Approximate values from a learned model for known or invented materials (not first-principles results)

BaMgBiF (space group P4/nmm), Ni replacing Mg (Ni(Mg)), at the defect's most favorable μ limit / ML-r2SCAN+rVV10 with HSE06 band edges (remark: further charges may be stable) / formation energy (EF = Eg/2) 1.22 eV
Sr2SnSe4 (space group I-4), Mo replacing Se (Mo(Se)), at the defect's most favorable μ limit / ML-r2SCAN+rVV10 with HSE06 band edges (remark: further charges may be stable) / formation energy (EF = Eg/2) 4.54 eV
AgCd2AlS4 (space group I-42m), In on Cd's site, in the growth that favours it most / ML-r2SCAN with HSE06 band edges (remark: further charges may be stable) / formation energy (EF = Eg/2) 0.01 eV
InSiP3 (space group Pnma), C replacing P (C(P)), at the defect's most favorable μ limit / ML-r2SCAN with HSE06 band edges (remark: further charges may be stable) / formation energy (EF = Eg/2) 1.88 eV
Cu2ZnIn2S5 (space group Cm), Zn on the In site (Zn(In)), at the defect's most favorable μ limit / ML-r2SCAN with HSE06 band edges (remark: further charges may be stable) / formation energy (EF = Eg/2) -0.06 eV
Cu2HgGeS4 (space group Pc), Li replacing Hg (Li(Hg)), at the defect's most favorable μ limit / ML-r2SCAN with HSE06 band edges (remark: further charges may be stable) / formation energy (EF = Eg/2) 0.09 eV
TlPt2Se3 (space group P-3m1), H interstitial (H(i)), at the defect's most favorable μ limit / ML-r2SCAN with HSE06 band edges (remark: further charges may be stable) / formation energy (EF = Eg/2) 1.52 eV
Cd3BeTe4 (space group Pmn21), H interstitial (H(i)) / an ML model of the study of a defect (r2SCAN+rVV10, against HSE06's band edges) (remark: further charges may be stable) / defect formation enthalpy at mid-gap EF under the growth conditions most favourable to the defect 1.85 eV
AlMoO4Cl (space group C2/m), O self-interstitial (O(i)), at the defect's most favorable μ limit / ML-r2SCAN with HSE06 band edges (remark: further charges may be stable) / formation energy (EF = Eg/2) 2.96 eV
ordered In0.25Al0.75P (space group P-43m), Be replacing Al (Be(Al)), at the defect's most favorable μ limit / ML-r2SCAN with HSE06 band edges (remark: further charges may be stable) / formation energy (EF = Eg/2) 0.40 eV
SrMoO4 (space group Pnna), Mo self-interstitial (Mo(i)), at the defect's most favorable μ limit / ML-r2SCAN with HSE06 band edges (remark: further charges may be stable) / formation energy (EF = Eg/2) 1.14 eV
Ca2Cd2As2Se (space group R-3m), Cd vacancy (V(Cd)), at the defect's most favorable μ limit / ML-r2SCAN with HSE06 band edges (remark: further charges may be stable) / formation energy (EF = Eg/2) 0.49 eV
ordered Mg0.5Cd0.5SnSb2 (space group I-4), Ag replacing Sn (Ag(Sn)), at the defect's most favorable μ limit / ML-r2SCAN+rVV10 with HSE06 band edges (remark: further charges may be stable) / formation energy (EF = Eg/2) 1.59 eV
LiC2O2 (space group C2/m), Te replacing O (Te(O)), at the defect's most favorable μ limit / ML-r2SCAN with HSE06 band edges (remark: further charges may be stable) / formation energy (EF = Eg/2) 1.88 eV
Si2GeO4F4 (space group Cm), F vacancy (V(F)) / an ML model of the study of a defect (r2SCAN+rVV10, against HSE06's band edges) (remark: further charges may be stable) / defect formation enthalpy at mid-gap EF under the growth conditions most favourable to the defect 1.38 eV
BeZnSi2As4 (space group I-4), Ni replacing Si (Ni(Si)) / an ML model of the study of a defect (r2SCAN, against HSE06's band edges) (remark: further charges may be stable) / defect formation enthalpy at mid-gap EF under the growth conditions most favourable to the defect 1.41 eV